Source of all values: a machine-learned model estimating the named method's output, not calculations or measurements. Some random noise has been added.

Entry for the defect in Si-I made by adding interstitial sulfur to a complex of one vacancy and three In on adjoining lattice sites: surrogate HSE06 interstitial binding energy (relative to the existing neutral cluster and a distant neutral interstitial, positive if bound) = about 4.6 eV.
The surrogate r2SCAN interfacial segregation energy for gallium on a host lattice site at an interface site in the RhSn₂/Si(001) stack (remark: an idealized interface) is about -1.11 eV.
The surrogate r2SCAN result for the work of separation (relaxed separated slabs minus the joined interface, per unit area, with the impurity on its preferred side) of CeO₂(111) covered first with an amount of phosphorus equivalent to 0.56 ML and then with In(101) (remark: not checked against measurements) is about 0.8 J m-2.
For the N$_\text{Ge}$-W$_\text{i}$ associate in Ge, the E$_{bind}$ for neutral pair from neutral constituents (energy released on pairing) expected from surrogate HSE06 is about 3.5 eV.
The relaxed interfacial work of separation that surrogate r2SCAN+rVV10 assigns to the Al₃Sc(111)/Ta₂C(0001) boundary decorated with sulfur at a coverage of 2/3 ML (remark: this method has passed no lab check, and failed one on pairs that react) is 1.4 J m-2.
Turning to an extra sodium atom between lattice sites at the interface of a-Zr₀.₇La₀.₃O₁.₈₅ on Si(001) (remark: an idealized interface; a learned potential made the glass), the surrogate r2SCAN dopant segregation energy (positive if the dopant prefers the semiconductor interior to every interface site) amounts to -2.7 eV.
In surrogate r2SCAN+rVV10, the work of separation associated with an overlayer of W(110) on polar orthorhombic hafnia-structured ZrO₂(110) with 5.4e14 atoms/cm² of silicon at the buried interface (remark: this method failed a lab check: a work of adhesion's change between two substrates) is about 1.65 J m-2.
Checked the surrogate HSE06 binding energy (positive if they attract) (between neutral defects) for the (Sc(i)–La(Zr)) defect complex in ZrSiO4 (I41/amd) and got 6.41 eV.
Modelling sulfur substituting for Ge at an interface site in the TaRh₃/Ge(110) stack (remark: an idealized interface) with surrogate r2SCAN, one finds that the segregation energy (final minus initial energy as the dopant leaves the semiconductor interior for the best interface site) is -2.36 eV.
The surrogate HSE06 result for the pair dissociation energy (energy needed to split the neutral pair into isolated neutral defects) of an adsorbed vanadium atom with the lanthanum-on-Mo substitution as its nearest neighbour in MoS₂ monolayer is about 1.95 eV.
Here the relaxed separation energy per unit area for a layer of Co(0001) on a substrate of ThO₂(111) with an amount of oxygen equivalent to 0.26 ML sandwiched between them (remark: this method failed a lab check: a work of adhesion's change between two substrates) is given by surrogate r2SCAN+rVV10 as 0.7 J m-2.
Surrogate HSE06 puts the binding energy (positive if they attract) (between neutral defects) for a tantalum-on-silicon substitution complexed with an interstitial cobalt atom (Ta_Si–Coᵢ) in zinc blende Si₀.₅Ge₀.₅ (F4̄3m, no. 216, ordered mixed crystal) at 1.76 eV.
The surrogate HSE06 result for the E_bind for neutral defects (positive = bound) of a Pd–C defect pair (Pd_i–C_As) in zincblende AsGa (F-43m, cubic) is 0.9 eV.
Density functional theory with surrogate HSE06 puts the association energy for neutral pair from neutral constituents (isolated defects minus complex) for Zn on Ti's site next to interstitial Au in tetragonal SrTiO3 (I4/mcm) at about 1.90 eV.
Q: What is the surrogate r2SCAN work of separation for Sn(100) on HfSi(210) with 3.8 atoms/nm² of zirconium where the two meet (remark: not checked against measurements)? A: about 1.78 J m-2.
The short answer is that the surrogate r2SCAN+rVV10 relaxed separation work for an interface holding boron at a dose of 1.2e15 cm^-2 between Pt₃Sn(111) and O-terminated PdCoO₂(0001) (remark: this method has passed no lab check, and failed one on pairs that react) is 3.6 J m-2.
